KScAl2Si3O11(001) (space group P1) by ML-r²SCAN+rVV10 -> γ_surf 0.7 J/m²
YIrGe2 (space group Immm), (001) surface by ML-DFT (r2SCAN) -> γ_surf 1.3 J/m²
Sc2Zn(11-20) (space group P6_3/mmc) by ML-DFT (r2SCAN) -> γ_surf 1.3 J/m²
BaTaV2O8 (space group P1), (001) surface by ML-r²SCAN+U -> γ_surf 0.5 J/m²
Ga2SiS5(012) (space group P2) by ML-r²SCAN+rVV10 -> γ_surf 0.5 J/m²
BaZnSi (space group P213), (100) surface by ML-r²SCAN+rVV10 -> γ_surf 0.9 J/m²
SiSe(100) (space group P2_1/c) by ML-DFT (r2SCAN) -> γ_surf 0.0 J/m²
Y6Al2Co(111) (space group Fm-3m) by ML-DFT (r2SCAN) -> γ_surf 1.1 J/m²
V2Fe2C3 (space group R-3m), (10-14) surface by ML-DFT (PBEsol) -> γ_surf 1.9 J/m²
Li3AuS2(101) (space group Ibam) by ML-r²SCAN+rVV10 -> γ_surf 0.6 J/m²
AgAlGeTe4(110) (space group I-4) by ML-r²SCAN+rVV10 -> γ_surf 0.5 J/m²
LaPd2 (space group Fd-3m), (111) surface by ML-DFT (r2SCAN) -> γ_surf 1.2 J/m²
Y2RuAuC (space group P4/mmm), (101) surface by ML-DFT (r2SCAN) -> γ_surf 1.5 J/m²
CaLuHf2N4 (space group Imm2), (110) surface by ML-DFT (r2SCAN) -> γ_surf 1.3 J/m²
Ra2ZnGa6IrO14 (space group Fm-3m), (110) surface by ML-DFT (r2SCAN) -> γ_surf 1.2 J/m²
Lu4Hf3O12(112) (space group P-1) by ML-DFT (r2SCAN) -> γ_surf 1.1 J/m²
La5Sn2Si(110) (space group Pbam) by ML-DFT (PBEsol) -> γ_surf 0.9 J/m²
Y6Hf12Au4Sb9(010) (space group P-1) by ML-DFT (r2SCAN) -> γ_surf 1.3 J/m²
BaIn3Al2(113) (space group Cmcm) by ML-DFT (r2SCAN) -> γ_surf 0.6 J/m²
VRu2Cu6(131) (space group C222) by ML-DFT (r2SCAN) -> γ_surf 2.0 J/m²
InHf6N4(110) (space group Cmcm) by ML-DFT (r2SCAN) -> γ_surf 1.9 J/m²
Ba2MgIr (space group R3m), (0001) surface by ML-r²SCAN+rVV10 -> γ_surf 0.2 J/m²
Zr6Hg4Bi2N3(001) (space group C2/m) by ML-DFT (r2SCAN) -> γ_surf 0.3 J/m²
Sr2MgAu3Sn4(112) (space group P-4m2) by ML-DFT (r2SCAN) -> γ_surf 0.6 J/m²